crystal, symmetry, system, theory, remark, result
HgAg2GeSe4, "Pmn21, no. 31", vacancy on the Hg sublattice, ML-HSE06, further charges may be stable, transition level above valence band (0/-1) 0.1 eV
CaN6, "C2/c, no. 15", -, ML-HSE06, -, electronic permittivity 3.0